Approximate values from a learned model for materials that may not exist

When a S substitutional on N (SN) in gallium(III) nitride (P63mc, #186) is calculated with ML-r2SCAN with HSE06 band edges (remark: further charges may be stable), the transition level above valence band (+1/0) is 3.20 eV. We ran ML-r2SCAN+rVV10 with HSE06 band edges on a H antisite on the N site (HN) in C2H7N7 (Pnma, #62) (remark: further charges may be stable) and found that its transition level above valence band (+1/0) is 1.13 eV. When a Sn substitutional on In (SnIn) in InAlN2 (I-42d, #122) is calculated with ML-r2SCAN with HSE06 band edges (remark: further charges may be stable), the transition level above valence band (+1/0) is 2.56 eV. When a Se substitutional on As (SeAs) in BaAs2O6 (C2/c, #15) is calculated with ML-HSE06 hybrid DFT (remark: further charges may be stable), the transition level above valence band (+1/0) is 3.12 eV. We ran ML-r2SCAN with HSE06 band edges on interstitial O in InTaO4 (P2/c) (remark: further charges may be stable) and found that its transition level above valence band (+1/0) is 1.14 eV. We ran ML-DD-RSH-CAM on a F antisite on the Mg site (FMg) in magnesium fluoride (Cmcm, #63) (remark: further charges may be stable) and found that its transition level above valence band (+1/0) is 3.28 eV. We ran ML-HSE06 hybrid DFT on V on Li's site in Li5AlO4 (Pbca) (remark: further charges may be stable) and found that its transition level above valence band (+1/0) is 5.18 eV. When a Te antisite on the Sr site (TeSr) in SrCaTe2 (P4/mmm, #123) is calculated with ML-r2SCAN with HSE06 band edges (remark: further charges may be stable), the transition level above valence band (+1/0) is 0.46 eV. When Br on S's site in Er2HfS5 (Pnma) is calculated with ML-HSE06 hybrid DFT (remark: further charges may be stable; 4f levels left out), the transition level above valence band (+1/0) is 2.06 eV. We ran ML-r2SCAN with HSE06 band edges on a F substitutional on O (FO) in gallium orthophosphate (P3121, #152) (remark: further charges may be stable) and found that its transition level above valence band (+1/0) is 4.51 eV. We ran ML-HSE06 hybrid DFT on a Zr substitutional on La (ZrLa) in La5O2NS4 (C2/m, #12) (remark: further charges may be stable) and found that its transition level above valence band (+1/0) is 2.13 eV. We ran ML-DD-RSH-CAM on an O-site vacancy (VO) in platinum(IV) oxide (R-3m, #166) (remark: further charges may be stable) and found that its transition level above valence band (+1/0) is 0.91 eV. We ran ML-HSE06 hybrid DFT on O vacancy in MgV2O6 (P42/mnm) (remark: further charges may be stable) and found that its transition level above valence band (+1/0) is 2.08 eV. When a F substitutional on O (FO) in lanthanum oxyorthosilicate (C2/c, #15) is calculated with ML-r2SCAN with HSE06 band edges (remark: further charges may be stable), the transition level above valence band (+1/0) is 5.36 eV. We ran ML-r2SCAN+rVV10 with HSE06 band edges on a Se substitutional on As (SeAs) in Ba3Si2As4 (C2/c, #15) (remark: further charges may be stable) and found that its transition level above valence band (+1/0) is 1.31 eV. When a Se substitutional on Sb (SeSb) in K3Sr2Sb2Ir (R-3m, #166) is calculated with ML-r2SCAN+rVV10 with HSE06 band edges (remark: further charges may be stable), the transition level above valence band (+1/0) is 1.19 eV. We ran ML-HSE06 hybrid DFT on the Ge self-interstitial (Ge_i) in SnGeO4 (Cmmm, #65) (remark: further charges may be stable) and found that its transition level above valence band (+1/0) is 2.98 eV. We ran ML-HSE06 hybrid DFT on the Gd self-interstitial (Gd_i) in Gd3AlN4 (P-6m2, #187) (remark: further charges may be stable) and found that its transition level above valence band (+1/0) is 1.42 eV. We ran ML-r2SCAN with HSE06 band edges on Sn on Mg's site in Mg2SnO4 (Cmmm) (remark: further charges may be stable) and found that its transition level above valence band (+1/0) is 3.69 eV. When an Y substitutional on Ba (YBa) in BaB2Se4 (Cc, #9) is calculated with ML-HSE06 hybrid DFT (remark: further charges may be stable), the transition level above valence band (+1/0) is 2.15 eV. When a Cd-site vacancy (VCd) in RbNaCdSe2 (P3m1, #156) is calculated with ML-HSE06 hybrid DFT (remark: further charges may be stable), the transition level above valence band (+1/0) is 0.35 eV. When the S self-interstitial (S_i) in Ag3Cu3P2S8 (P1, #1) is calculated with ML-r2SCAN with HSE06 band edges (remark: further charges may be stable), the transition level above valence band (+1/0) is 0.52 eV. We ran ML-r2SCAN with HSE06 band edges on the H self-interstitial (H_i) in C24H32N4O6 (P-1, #2) (remark: further charges may be stable) and found that its transition level above valence band (+1/0) is 2.19 eV. We ran ML-DD-RSH-CAM on a P-site vacancy (VP) in BeCd3Si4As4P4 (Cc, #9) (remark: further charges may be stable) and found that its transition level above valence band (+1/0) is 0.64 eV. When a Si-site vacancy (VSi) in CdSiAsP (Cc, #9) is calculated with ML-HSE06 hybrid DFT (remark: further charges may be stable), the transition level above valence band (+1/0) is 0.55 eV. We ran ML-r2SCAN with HSE06 band edges on an Y substitutional on Ba (YBa) in barium fluoride (Pnma, #62) (remark: further charges may be stable) and found that its transition level above valence band (+1/0) is 8.31 eV. We ran ML-r2SCAN+rVV10 with HSE06 band edges on a Br substitutional on S (BrS) in hafnium disulphide (P-3m1, #164) (remark: further charges may be stable) and found that its transition level above valence band (+1/0) is 1.85 eV. We ran ML-r2SCAN with HSE06 band edges on a Zr substitutional on Y (ZrY) in Cs3Y(PO4)2 (P21, #4) (remark: further charges may be stable) and found that its transition level above valence band (+1/0) is 5.23 eV. We ran ML-r2SCAN with HSE06 band edges on interstitial H (H_i) in KTlSbF5 (Cmcm, #63) (remark: further charges may be stable) and found that its transition level above valence band (+1/0) is 3.24 eV. When a Sb antisite on the Ge site (SbGe) in chalcopyrite MgGeSb2 is calculated with ML-HSE06 hybrid DFT (remark: further charges may be stable), the transition level above valence band (+1/0) is 0.84 eV. We ran ML-r2SCAN with HSE06 band edges on the O self-interstitial (O_i) in Ba2GaNbO6 (Fm-3m, #225) (remark: further charges may be stable) and found that its transition level above valence band (+1/0) is 0.93 eV. We ran ML-r2SCAN with HSE06 band edges on a F substitutional on O (FO) in Sr4Ta2O9 (P63/m, #176) (remark: further charges may be stable) and found that its transition level above valence band (+1/0) is 4.73 eV.